# Machine-learning estimates for materials that may not exist (not calculations)

- strontium gadolinium uranium oxide (Sr$_{2}$GdUO$_{6}$) (Fm-3m): ML-r2SCAN+U predicted band gap 2.60 eV
- BaCoCr2O8 (C2/m): ML-r2SCAN+U predicted band gap 1.75 eV